| Compound | Space group | Case | Method | VBM depth below vacuum [eV] |
|---|---|---|---|---|
| (0001)-oriented La₂SnO₅ surface | P-3m1 | from the bulk band edges | ML-DFT-HSE06 | 6.4 |
| (10-2)-oriented HOCN surface | P2₁/m | from the bulk band edges | ML-r2SCAN+rVV10 | 7.5 |
| (100)-oriented Ag₂PbF₄ surface | I4₁/amd | from the bulk band edges | ML-DFT-r2SCAN | 6.2 |
| Ba6Sr3Be2Zn4O15 | Pbca | (001) surface, from the bulk band edges | ML-DFT-HSE06 | 4.0 |
| (01-13)-oriented Ca₂FePdH₆ surface | P-3m1 | from the bulk band edges | ML-DFT-HSE06 | 4.4 |
| (100)-oriented SnAgF₃ surface | P-1 | from the bulk band edges | ML-DFT-HSE06 | 5.9 |
| (10-1)-oriented Cu₅SrO₆ surface | C2/m | from the bulk band edges | ML-DFT-HSE06 | 5.5 |
| (10-13)-oriented Sr₂VO₃ surface | P-3m1 | from the bulk band edges | ML-DFT-HSE06 | 2.7 |
| (001)-oriented BiFe(TeO₃)₃ surface | P2₁2₁2₁ | from the bulk band edges | ML-r2SCAN+U | 6.1 |
| (010)-oriented BaNiS₂ surface | Cmcm | from the bulk band edges | ML-DFT-HSE06 | 3.8 |
| (001)-oriented zirconium triselenide surface | P2₁/m | from the bulk band edges | ML-r2SCAN+rVV10 | 5.6 |
| Na3TaO4 | C2/c | (010) surface, from the bulk band edges | ML-DFT-r2SCAN | 5.0 |
| (100)-oriented Y₄O₃Te₃ surface | Pmc2₁ | from the bulk band edges | ML-DFT-HSE06 | 4.4 |
| (100)-oriented Cs₂AuBi surface | Cmcm | from the bulk band edges | ML-r2SCAN+rVV10 | 1.7 |
| (100)-oriented MgAl₂Te₄ surface | Fd-3m | from the bulk band edges | ML-DFT-r2SCAN | 5.7 |
| LaNiO3 | Pbcm | (010) surface, from the bulk band edges | ML-DFT-HSE06 | 6.2 |
| (100)-oriented indium molybdate surface | Pbcn | from the bulk band edges | ML-DFT-HSE06 | 9.5 |
| (001)-oriented CeCrS₃ surface | Pnma | from the bulk band edges | ML-r2SCAN+rVV10 | 4.8 |
| (11-20)-oriented In₃WN₅ surface | P6₃/mmc | from the bulk band edges | ML-DFT-HSE06 | 5.1 |
| (001)-oriented strontium lutetium oxide surface | Pnma | from the bulk band edges | ML-DFT-r2SCAN | 5.5 |
| (010)-oriented LiCa₃H₃Se₅O₁₈ surface | P1 | from the bulk band edges | ML-DFT-r2SCAN | 7.5 |
| (010)-oriented BiNb₂O₇ surface | Pc | from the bulk band edges | ML-DFT-HSE06 | 7.6 |
| (001)-oriented Os₈Ga₄Sn₃Ge₆ surface | C2/c | from the bulk band edges | ML-DFT-HSE06 | 4.4 |
| (10-11)-oriented SrCa₂O₃ surface | P-3m1 | from the bulk band edges | ML-DFT-HSE06 | 4.4 |